Machine-learning estimates, not calculations

## cubic Cu3TaSe4(100) on monoclinic NdS2(100)
estimated r²SCAN+rVV10 results
work of separation: 0.93 J/m²

## TiSi2(111) (C54 type) covered by Co(0001)
estimated r²SCAN+rVV10 results
remark: this method has passed no lab check, and failed one on pairs that react
work of separation: 3.47 J/m²

## body-centered cubic Mo(100) on cubic YH2(110)
estimated r²SCAN+rVV10 results
work of separation: 2.35 J/m²

## hcp Er(10-11) on hexagonal Mo2GaC(0001)
estimated r²SCAN+rVV10 results
work of separation: 3.9 J/m²

## Pnma Ca3AsN(110) on Fm-3m Rb2PtCl6(111)
estimated r²SCAN+rVV10 results
work of separation: 1.21 J/m²

## tetragonal MnIr(112) on hexagonal Be(0001)
estimated r²SCAN+rVV10 results
work of separation: 3.8 J/m²

## P42/nmc HfO2(100) on Ima2 Ca2Al2O5(010)
estimated r²SCAN+rVV10 results
work of separation: 2.01 J/m²

## cubic Co2MnSi(110) on cubic PtP2(110)
estimated r²SCAN+rVV10 results
remark: this method failed a lab check: work of separation
work of separation: 3.14 J/m²